## (136)-oriented Ag2CdO4 surface (No. 88)
ML-DFT-r2SCAN results
surface energy per unit area: 1.3 J/m²

## melt-quenched amorphous Ge0.08As0.33Te0.36S0.23
ML-r2SCAN+D3 results
remark: a learned potential made the glass
form. energy: 0.0 eV per atom

## Co2Cu2S3Se (No. 5), vacancy on the S sublattice (VS)
ML-DFT-HSE06 results
remark: further charges may be stable
E(0/-1) - E_VBM: 1.0 eV

## orthorhombic perovskite-type CaTiO3(100) with a RuAl(110) overlayer
ML-r2SCAN+rVV10 with HSE06 band edges results
electron barrier height: 0.2 eV

## C18H16O5S (P-1)
ML-DFT-r2SCAN results
orientation-averaged linear expansion coefficient α(300 K): 22 ×10⁻⁶ K⁻¹

## SiGe(110)/PdBi2 interface
ML-r2SCAN with HSE06 band edges results
remark: this method failed a lab check
electron barrier height: 0.8 eV

## bilayer HfTeS
ML-r2SCAN+rVV10 results
remark: this method failed a lab check
interfacial work of separation: 0.28 J/m²

## polar orthorhombic O2Zr, Gd-on-Zr substitution (GdZr), in the growth that favours it most
ML-r2SCAN with HSE06 band edges results
remark: further charges may be stable
defect formation enthalpy with the Fermi energy at midgap: -0.4 eV

## melt-quenched amorphous Si0.39B0.32Zn0.29O1.55
ML-DFT-r2SCAN results
remark: a learned potential made the glass
low-frequency dielectric constant: 5.7

## O2Sc2Se (No. 164), Cl-on-O substitution (ClO), in the growth that favours it most
ML-r2SCAN with HSE06 band edges results
remark: further charges may be stable
defect formation enthalpy with the Fermi energy at midgap: 1.9 eV

## Sc0.7B0.3O1.5 on top of GaN
ML-r2SCAN with hybrid band edges results
remark: a learned potential made the glass; this method failed a lab check
conduction band offset (Sc0.7B0.3O1.5 minus GaN): 2.4 eV

## (10-11)-oriented AcIn7N14Zr6 surface (No. 148)
ML-DFT-r2SCAN results
workfunction: 3.6 eV

## Y3NbN2 (Cmcm), (130) surface
ML-DFT-r2SCAN results
workfunction: 3.0 eV

## melt-quenched amorphous hafnium yttrium silicon oxynitride (Y/(Hf+Y+Si) = 0.18, Si/(Hf+Y+Si) = 0.08, N/(N+O) = 0.5)
ML-r2SCAN+rVV10 results
remark: a learned potential made the glass
E-modulus: 150 GPa

## zabuyelite-type Li2CO3(001) with an Os(0001) overlayer
ML-r2SCAN+rVV10 results
remark: this method failed a lab check
ideal work of separation (W_sep): 0.5 J/m²

## As2Cd2Sc (No. 129)
ML-DFT-r2SCAN results
estimated E_gap: 0.0 eV

## Ca3Rh2Zn3 (Cmcm)
ML-DFT-r2SCAN results
modulus of rigidity (G): 24 GPa

## BaNaO9P3 (No. 19), neutral vacancy on the P sublattice (VP), P-rich
ML-DFT-r2SCAN results
formation energy E_f: 10.7 eV

## Sc5Si3 on AlAs(110)
ML-r2SCAN with HSE06 band edges results
remark: this method failed a lab check
electron barrier height: 0.6 eV

## Pb-terminated tetragonal perovskite-type PbTiO3(100) with a CoAl(110) overlayer
ML-r2SCAN+rVV10 results
remark: this method failed a lab check
ideal work of separation (W_sep): 0.9 J/m²

## crystalline Ta3HfN4/HfO2 gate stack
ML-DFT-r2SCAN results
remark: a learned potential made the glass; this method failed a lab check
effective work function: 4.5 eV

## In9Ni4Sm11 (No. 65)
ML-DFT-r2SCAN results
ωp: 2.5 eV

## SmLaBe2O5 (C2), (20-1) surface
ML-DFT-r2SCAN results
remark: 4f levels left out
ionization potential: 5.4 eV

## Cr2Zn (Fd-3m)
ML-DFT-r2SCAN results
bulk elastic modulus: 96 GPa

## Ag9O4P3S8 (No. 59)
ML-r2SCAN+rVV10 results
heat of formation: -0.5 eV per atom

## N-terminated diamond(100)/TaGe2 interface
ML-DFT-r2SCAN results
interfacial energy γ: 3.4 J/m²

## ZnTe(001)/LaCu2 interface
ML-DFT-r2SCAN results
interfacial energy γ: -1.1 J/m²

## Ag4Pb11 (No. 2), Pb and Ag on each other's sites, charge: 0
ML-DFT-r2SCAN results
formation energy of a close antisite pair: 0.5 eV

## GeIn4Na16Te12 (No. 61)
ML-DFT-r2SCAN results
mean κ_lat at 300 K with no phonon–isotope scattering (r2SCAN phonon BTE): 0.4 W/mK

## (001)-oriented Cl6Hg3In2MnO2 surface (No. 2)
ML-DFT-r2SCAN results
surface energy per unit area: 0.1 J/m²

## (10-1)-oriented C3Ga3V4Y2 surface (No. 15)
ML-RPBE results
Ead of O using RPBE: -1.9 eV

## matlockite-type LaOBr(001) with a Ni(111) overlayer
ML-r2SCAN+rVV10 with HSE06 band edges results
electron barrier height: 1.4 eV